# Estimates from a network trained on simulations (not first-principles results)

Within ML-r²SCAN, Pr8Ga8CoCu7 (space group Cm) is found to have a wavelength of the reflectance dip of 507 nm.

Within ML-r²SCAN, Ag2Zr10RuAu3 (space group #47) is found to have a predicted E_g (with SOC) of 0.00 eV.

B2SbP (space group #122) was studied in ML-r²SCAN, where its predicted band-gap deformation potential dE_g/d ln V equals 1.64 eV.

Within ML-r²SCAN, TaInGa (space group #107) is found to have an ε_2^inter(0.75 eV) of 22.1.

Within ML-r²SCAN, CoB3 (space group #194) is found to have an rms electron group velocity at E_F of 4.04 ×10⁵ m/s.

Within ML-r2SCAN+U, NiAmAtO6 (space group #149) is found to have a saturation magnetization of 0.559 T.

Na2La2PtO6 (space group #5) was studied in ML-r²SCAN, where its density-of-states mass of conduction electrons equals 4.4 m_e.

Rb2Ac6C2Se3O10 (space group #2) (calculated at 300 K) was studied in ML-r²SCAN, where its median lifetime of the phonons responsible for heat conduction equals 6.6 ps.

Within ML-r²SCAN, Na3HSe2O8 (space group #15) is found to have a K of 35 GPa.

La7Sn3C3 (space group #220) was studied in ML-r2SCAN+rVV10, where its tensile modulus equals 71 GPa.

Within ML-r²SCAN, Ta2Ti2InCu4Au5 (space group #215) is found to have an ε_2^inter(3 eV) of 14.9.

Within ML-r²SCAN, Mg2ZnMoO6 (space group #146) is found to have an absolute value of the hydrostatic piezoelectric modulus d_h of 13.88 pC/N.

SrPt2O4 (space group #88) was studied in ML-r²SCAN, where its crystallographic density D_x equals 9.2 g/cm^3.

ZrBi2MoPd2 (space group P1) was studied in ML-r²SCAN, where its rms electron group velocity at E_F equals 3.01 ×10⁵ m/s.

Within ML-r²SCAN, TiNiZnAl (space group #47) is found to have a single-crystal elastic constant C44 of 102.0 GPa.

Within ML-r²SCAN, Y6Mn2P17 (space group #166) is found to have an ε_2^inter(0.5 eV) of 14.9.

CsO3 (space group #140) was studied in ML-r²SCAN, where its Fröhlich polaron constant α of conduction electrons equals 15.7.

Within ML-r2SCAN+U shifted to the HSE06 gap, CsWOF2 (space group #123) is found to have an optical birefringence at 589 nm of 0.36.

Sr2GeO4 (space group Fddd) was studied in ML-r²SCAN, where its F_vib(1000 K) equals -263 meV atom⁻¹.

CsYZnSe3 (space group Pnma) (at 300 K) was studied in ML-r2SCAN+rVV10, where its volumetric specific heat at constant volume equals 1.35 MJ/(m³ K).

Ra2TeS (space group #166) was studied in ML-r2SCAN+rVV10, where its electron effective mass in the ab plane equals 0.41 m_e.

Ba4Ni3CoS8 (space group #38) was studied in ML-r2SCAN+rVV10 and r2SCAN, where its effective LO phonon energy ħω_LO equals 23.4 meV.

Within ML-r²SCAN, Sm3Mn4Al4 (space group #71) is found to have an ω_p,max of 2.49 eV.

Within ML-r²SCAN, Ti6RuAs2 (space group P-62m) is found to have a transport spin polarization of 12 %.